Estimates for ideal, clean interfaces

According to ML-predicted r²SCAN+rVV10, Pm-3m Ti3AlN(111) on Pmc21 ScAlN2(100) [wurtzite (11-20)] (remark: this method failed a lab check: work of separation) has a work of separation of 3 J m-2.
According to ML-predicted r²SCAN+rVV10, P63/mmc PtSb(10-10)/Cmce CoGe2(110) has a work of separation of 1.6 J m-2.